Surrogate-model predictions

At the surrogate HSE06 level, the N-on-O substitution and substitutional Mo on the Ga site side by side in β-Ga2O3 (remark: shallow levels aren't counted) shows a transition level above valence band (+2/+1) of 2.23 eV.

At the surrogate HSE06 level, a defect pair of vanadium at an interstitial site and the oxygen vacancy in zincite (zinc oxide) (remark: shallow levels aren't counted) shows a transition level (5+/3+) above Ev of 0.42 eV.

At the surrogate HSE06 level, the P_Hf-V_Zr pair in HfZrO4 (Pc) (an ordered alloy) (remark: shallow levels aren't counted) shows a +1/0 ionization level above the VBM of 1.34 eV.

According to ML-estimated HSE06, substitutional Be on the In site in the first coordination shell of Si at a site normally held by Ga in crystalline InGaZnO4, with Ga and Zn ordered in rows (remark: shallow levels aren't counted) has a +2/+1 thermodynamic level (from VBM) of 0.16 eV.

At the estimated HSE06 level, a cadmium atom occupying a zirconium site beside arsenic in place of one oxygen atom in monoclinic ZrO2 (remark: shallow levels aren't counted) shows a transition level above valence band (-1/-3) of 3.07 eV.

At the ML-HSE06 level, a complex of Li at a Ga site and a vacant Ga site in wurtzite GaN (remark: shallow levels aren't counted) shows a -1/-2 level, VBM-referenced of 1.89 eV.

According to ML-predicted HSE06, the first-neighbour pair formed by the Mg-on-Ca substitution and the Sn_Ca substitutional defect in CaF2 (Fm-3m) (remark: shallow levels aren't counted) has a transition level above valence band (+2/0) of 5.28 eV.

At the ML-predicted HSE06 level, Sc on the Si site beside Pt in place of one Si atom in 4H-SiC (remark: shallow levels aren't counted) shows a position of the -1/-2 level above the VBM of 1.88 eV.

According to ML-estimated HSE06, Na on Ce's site next to interstitial K in fluorite CeO2 (remark: shallow levels aren't counted) has a transition level for 0/-2 relative to the VBM of 1.23 eV.

According to estimated HSE06, a complex of a P atom occupying a Sn site and a vacancy on the O site in rutile SnO2 (remark: shallow levels aren't counted) has a thermodynamic +3/+1 level above the valence band of 2.35 eV.

At the surrogate HSE06 level, the Re_B-O_i pair in bulk hexagonal BN (remark: shallow levels aren't counted) shows a location of ε(-1/-2) above the valence band edge of 5.31 eV.

At the ML-predicted HSE06 level, the C_N-Fe_i pair in Si2N2O (Cmc21) (remark: shallow levels aren't counted) shows a 0/-1 thermodynamic level (from VBM) of 4.7 eV.